VTi12Zn6 in R-3 was studied in ML-r2SCAN meta-GGA, where its ωp,max equals 1.64 eV. Sm2Pd2Au in P4/mbm was studied in ML-r2SCAN meta-GGA, where its ωp,max equals 4.05 eV.